{"formula": "Ge₂Sb₅Al₃", "sg": "P4̄m2, tetragonal", "xc": "ML-DFT-r2SCAN", "unscreened plasma frequency [eV]": 1.35}
{"formula": "AuAl₂TiS₅", "sg": "Pm, monoclinic", "xc": "ML-r²SCAN+rVV10", "unscreened plasma frequency [eV]": 1.02}
{"formula": "Ca₂ZrAl₄SnPd₁₉", "sg": "P3̄, trigonal", "xc": "ML-DFT-r2SCAN", "unscreened plasma frequency [eV]": 3.26}
{"formula": "HfTiRh2", "sg": "Fm-3m", "xc": "ML-DFT-r2SCAN", "unscreened plasma frequency [eV]": 5.46}